Estimated by a model fitted to DFT

With surrogate r2SCAN+rVV10, we obtain for TiB$_{2}$ (0001) [P6/mmm] on Hf$_{2}$Ge (211) [I4/mcm] an ideal work of separation of 4.94 J/m².

Calculations on Ru (0001) [P6$_{3}$/mmc] on NaNO$_{3}$ (0001) [R$\bar{3}$c] with surrogate r2SCAN+rVV10 (remark: this method failed a lab check: work of separation) yield an ideal work of separation of 0.82 J/m².

With surrogate r2SCAN+rVV10, we obtain for Ir (111) [Fm$\bar{3}$m] on LaCu$_{2}$ (0001) [P6/mmm] an ideal work of separation of 3.8 J/m².

Calculations on In (101) [I4/mmm] on Cu$_{3}$Ge (100) [Pmmn] with surrogate r2SCAN+rVV10 yield an ideal work of separation of 1.54 J/m².

With surrogate r2SCAN+rVV10, we obtain for NiB (110) [Cmcm] on Mo$_{5}$Si$_{3}$ (100) [I4/mcm] an ideal work of separation of 4.23 J/m².

Calculations on I-42m V3S(101) on P2/c InNbO4(010) with surrogate r2SCAN+rVV10 (remark: this method failed a lab check: work of separation) yield an ideal work of separation of 2.55 J/m².

With surrogate r2SCAN+rVV10, we obtain for P6/mmm YCu5(0001) on P-3m1 Ge2Sb2Te5(0001) (remark: this method failed a lab check: work of separation) an ideal work of separation of 1.43 J/m².

With surrogate r2SCAN+rVV10, we obtain for Pt(111) on MoSi-ended Mo3Si(001) (A15 structure) (remark: this method has passed no lab check, and failed one on pairs that react) an ideal work of separation of 4.85 J/m².